Neural-network predictions (not first-principles results)

With ML-r²SCAN, we obtain for orthorhombic GaAl7Zr48P2N14 in Cmcm a plasma frequency ωp of 2.05 eV.

Calculations on Sr2Cr2O8·H2O in C2/c with ML-r²SCAN+rVV10 yield an electron band mass of 9.5 m₀.

Calculations on tetragonal Sb2O9S2 in P41212 with ML-r²SCAN (remark: without LO-TO splitting) yield a top zone-centre optical mode of 1207 cm⁻¹.

With ML-r²SCAN with HSE06 band edges, we obtain for ZrCu5 on GaSb(110) (remark: this method failed a lab check) an electron barrier height of 0.23 eV.

With ML-HSE06, we obtain for the V_{Al} defect in triclinic AlPSeS3 in P1 (remark: further charges may be stable) a (1+/0) CTL above the VBM of 0.81 eV.

With ML-r²SCAN, we obtain for the V_{Cu}^{×} defect in tetragonal Al8Cu4Ca in I4/mmm (Cu-rich) a formation enthalpy of 1.05 eV.

With ML-r²SCAN+rVV10, we obtain for Ga0.49Al0.36In0.15O1.5 glass (remark: a learned potential made the glass) an energy of formation of -2.39 eV/atom.

Calculations on orthorhombic InS3I(010) surface in Cmmm (from the bulk band edges) with ML-HSE06 yield a valence band maximum below the vacuum level of 6.23 eV.

With ML-r²SCAN, we obtain for Pd3Be on amorphous HfSiO4 (remark: a learned potential made the glass; this method failed a lab check) a gate electrode EWF of 4.87 eV.

Calculations on tetragonal CrCaSb in P4/nmm with ML-r²SCAN yield a r2SCAN plasma frequency of 1.30 eV.

With ML-r²SCAN, we obtain for monoclinic CrGa3La4Sr4O16 in C2 a predicted energy gap of 2.73 eV.

Calculations on Na2Mg3Br8 in R-3m with ML-r²SCAN+U+rVV10 yield a mh* of 2.73 m₀.

With ML-r²SCAN+rVV10, we obtain for B2O3/Al2O3-doped SiO2 glass (12.4 mol% B2O3 and 5.9 mol% Al2O3) (remark: a learned potential made the glass) a Young's modulus of 58 GPa.

With ML-r²SCAN on a learned potential's paths, we obtain for Se migration by the interstitial mechanism in MgBeSe2 in Pmc21 (path: the easiest) an Em of 0.35 eV.

With ML-r²SCAN with hybrid band edges, we obtain for a Mg2Nd2O5/GaSb stack (remark: a learned potential made the glass; this method failed a lab check; 4f levels left out) a conduction band offset (CBO, barrier for electrons) of 2.11 eV.

With ML-r²SCAN, we obtain for La6MnGe2S14 in P3 (temperature: 300) a directionally averaged lattice thermal conductivity κl at 300 K for a monoisotopic composition (Peierls–Boltzmann equation, r2SCAN) of 1.88 W/mK.